Estimates, from a fitted model

Columns: ML-estimated thermal conductivity [W/(m K)]; ML-estimated Young's modulus [GPa]; ML-estimated enthalpy of formation [eV per atom]; ML-estimated volume per atom V₀ [Å³]; ML-estimated indentation hardness [HV]
CrSe4Tl3: 0.377, 21.2, -0.40, 28.6, 83
AlH9C3: 3.83, 14.6, -0.14, 10.14, 156
Ni0.981Fe0.016Pt0Co0.004Se: 7.6, 95, -0.39, 15.83, 176
Cu4Au3S4: 1.32, 52, -0.16, 17.74, 104
Ga0.552Fe0.368O: 6.2, 169, -1.88, 10.93, 914
Mg3BaSi2: 2.83, 88, -0.35, 24.1, 425
Cd0.26Hg0.74Te: 1.06, 37.8, -0.23, 33.7, 42.5
Ru0.96Pd0.04Sb2: 7.0, 189, -0.20, 21.0, 572
Sr2Ge0.7Si0.3: 0.72, 43.9, -0.53, 33.7, 188
Sn2Mn3Se6: 1.53, 47.5, -0.63, 23.7, 168
RbBrO2Cl2: 0.61, 14.2, -0.78, 24.9, 52
NaNdW2O8: 2.47, 97, -2.67, 13.21, 463
LiSrSbTe3: 0.61, 41.3, -0.96, 30.8, 127
Cd4Mg6Ba5Sb10: 1.61, 58, -0.75, 31.5, 242
Cu3GeSi7: 9.1, 147, -0.02, 16.75, 904
Sc5Tb3O12: 4.17, 225, -3.93, 12.46, 1163
Na0.94Li0.06ErGeO4: 3.07, 105, -2.79, 13.49, 592
Ag3GeP7: 1.56, 95, -0.09, 19.36, 534
AgErS2O8: 1.40, 68, -2.01, 12.88, 317
Nb2Ca3O8: 2.59, 140, -3.21, 13.20, 609
Bi2TiGd2O8: 0.98, 133, -2.73, 14.03, 577
Sn2Te3Pt3Cl3F9: 1.31, 32.7, -1.44, 20.6, 198
Sn2CdLa6S14: 0.84, 70, -1.84, 24.2, 348
Li6Si8Se2S17: 2.09, 38.1, -1.05, 21.6, 272
ZnV2EuH3O9: 2.19, 97, -2.21, 11.20, 552
Na2O4SiSr: 2.04, 95, -2.83, 13.38, 473
Rh15Pt2Bi2Al6Pr3: 15.5, 168, -0.78, 16.21, 649
AuSmSb2: 18.3, 82, -0.76, 24.1, 220
KSbS0.3Se1.7: 0.72, 24.5, -0.75, 30.5, 72
Ru3Se4F: 4.50, 117, -0.62, 17.60, 512
cubic Rb0.9Cs0.1Br [Fm-3m, cubic]: 1.63, 16.2, -2.02, 41.7, 9.6
AsCo3S4: 4.80, 139, -0.51, 14.83, 552